Output of a DFT surrogate (not first-principles results).

Ho0.7Hf0.3O1.65/InSb insulator-semiconductor interface by ML-r2SCAN with hybrid band edges (remark: a learned potential made the glass; this method failed a lab check; 4f levels left out) -> conduction band offset of Ho0.7Hf0.3O1.65 with respect to InSb 3.14 eV
SnIrS4 (P2/m) by ML-r2SCAN+rVV10 -> bulk modulus B 49.7 GPa
PbSnGe2Se4 (Pm), neutral Se vacancy (V(Se)), selenium chemical potential at its upper limit by ML-r2SCAN+rVV10 -> energy of formation 2.20 eV
In0.0625Ga0.9375N/In0.125Al0.875N on AlN(0001) by ML-HSE06 + SOC (remark: this method failed a lab check) -> valence band offset of In0.0625Ga0.9375N with respect to In0.125Al0.875N 0.61 eV
Ba3Sc2H6O3 (R-3c), (11-23) slab by ML-r2SCAN -> surface energy per unit area 0.63 J m-2
a-Si0.43Al0.25Ba0.16B0.16O1.635 by ML-r2SCAN+rVV10 (remark: a learned potential made the glass) -> modulus of elasticity 57 GPa
SrMnZrN3 (Fmm2) by ML-r2SCAN -> mh* 1.59 m0
FeSO3·3H2O (P21/c), S self-interstitial (S(i)), at the allowed chemical potentials that minimize its formation energy by ML-r2SCAN with HSE06 band edges (remark: further charges may be stable) -> formation energy with the Fermi level at midgap 3.48 eV
nitrate of potash (KNO3) (R3m) by ML-HSE06 -> electronic part of the relative permittivity (εel) 2.12
Ba2In2Bi5 (Pnma) by ML-r2SCAN+rVV10 -> average linear thermal expansivity at T = 300 K 18.7 ×10⁻⁶ K⁻¹
Ti6Bi3SeS2 (C2/m), (001) slab by ML-r2SCAN -> vacuum work function 4.26 eV
Be3WN4 (Pnma) by ML-r2SCAN -> me* 1.36 m0
Ca3Al2Si4 (C2/m) by ML-r2SCAN -> plasma frequency ωp 1.75 eV
NdCu3O2 (R-3m) by ML-HSE06 (remark: 4f levels left out) -> estimated electronic band gap 1.84 eV
a-Ga0.19S0.81 by ML-r2SCAN+rVV10 (remark: a learned potential made the glass) -> E_form -0.22 eV per atom
Sm3GaO6 (Cmc21) by ML-HSE06 -> electronic part of the relative permittivity (εel) 3.76
In2Te2Se (I41md) by ML-r2SCAN and r2SCAN+rVV10 -> static dielectric constant 8.7
Pd2GaAg (P-1) by ML-r2SCAN+rVV10 -> estimated electronic band gap 0.00 eV
amorphous La78Ca22 oxynitride with 43% N by ML-r2SCAN+rVV10 (remark: a learned potential made the glass) -> modulus of elasticity 63 GPa
Ga (010) coating on polar orthorhombic hafnia-structured HfO2 (100) by ML-r2SCAN+rVV10 (remark: this method failed a lab check) -> W_sep 0.88 J m-2
amorphous In0.6Al0.4O1.8 on InSb by ML-r2SCAN with hybrid band edges (remark: a learned potential made the glass; this method failed a lab check) -> conduction band offset of In0.6Al0.4O1.8 with respect to InSb 0.93 eV
Cu3H18C20BrN10 (P-1) by ML-r2SCAN+rVV10 -> mh* 10.1 m0
Ni3Si/AlAs (110) interface by ML-r2SCAN with HSE06 band edges (remark: this method failed a lab check) -> Schottky barrier to the conduction band 0.78 eV
C (0001) (P63/mmc)/La2SiO5 (010) (P21/c) Schottky contact by ML-r2SCAN+rVV10 with HSE06 band edges (remark: this method failed a lab check) -> Schottky barrier to the conduction band 3.96 eV
YZnAsS (P1) by ML-r2SCAN -> bulk modulus B 69 GPa
TiScC2 (P4/mmm), (110) slab by ML-r2SCAN -> vacuum work function 4.42 eV
Im-3m Mo(110) on Pmn21 Ag3PS4(010) by ML-r2SCAN+rVV10 with HSE06 band edges (remark: this method failed a lab check) -> Schottky barrier to the conduction band 1.36 eV
a-Ge0.11Si0.1Te0.38Se0.41 by ML-HSE06 (remark: a learned potential made the glass) -> estimated bandgap without tail states 1.78 eV
Si6Ag2Sn3Rh (Cm), (001) slab by ML-r2SCAN -> vacuum work function 4.52 eV
Cu (110) (Fm-3m)/BeO (10-10) (P63mc) Schottky contact by ML-r2SCAN+rVV10 with HSE06 band edges (remark: this method failed a lab check) -> Schottky barrier to the conduction band 4.93 eV
Ca/α-Ga2O3 (0001) interface by ML-r2SCAN -> interfacial energy -6.35 J m-2
Ca4Sn3GeN8 (R-3m), 300 K by ML-r2SCAN -> isotopically pure lattice thermal conductivity 5.9 W/m·K